At the ML-r²SCAN level, Sn24.3Ga7.7In3.2O64.9 glass (remark: a learned potential made the glass) shows a dielectric constant κ (static) of 14.